# Approximate values from a learned model (not simulated directly)

According to ML-r²SCAN+U, AlIrO4 (space group I41md) has a 12 component of the elastic stiffness tensor in Voigt notation of 34 GPa.